Within ML-DFT-r2SCAN, the Ge(111)–PtSn interface is found to have an interface energy of 0.54 J/m².

Within ML-DFT-r2SCAN, the CdZnTe<sub>2</sub>(110)–Tm interface is found to have an interface energy of -1.90 J/m².

the CdS(000-1)–Sn interface was studied in ML-DFT-r2SCAN, where its interface energy equals 0.29 J/m².

Within ML-DFT-r2SCAN, Ti3Cu4 on F-terminated diamond(001) is found to have an interface energy of -2.47 J/m².

Within ML-DFT-r2SCAN, the InP(100)–Zr<sub>3</sub>Cu<sub>4</sub>Si<sub>2</sub> interface is found to have an interface energy of -0.09 J/m².

the c-BN(001)–ScIn<sub>3</sub> interface was studied in ML-DFT-r2SCAN, where its interface energy equals 3.24 J/m².

Fe on InAlAs2(001) was studied in ML-DFT-r2SCAN, where its interface energy equals 3.28 J/m².

Ta2C on BAs(001) was studied in ML-DFT-r2SCAN, where its interface energy equals 1.55 J/m².